Approximate values from a learned model for known or invented materials (not simulated directly)

When Mn6Sn5Bi (P-6) is calculated with ML-r2SCAN meta-GGA, the bulk resistivity at room temperature is 32.9 μΩ-cm.
When Ca2ZrRh3 (Cmmm, no. 65) is calculated with ML-r2SCAN meta-GGA, the bulk resistivity at room temperature is 6.3 μΩ-cm.
We ran ML-r2SCAN meta-GGA on Sr2Al3Zn (Pmmm) and found that its bulk resistivity at room temperature is 31.6 μΩ-cm.
When TiPb2 (Fddd, no. 70) is calculated with ML-GGA-PBEsol, the bulk resistivity at room temperature is 65 μΩ-cm.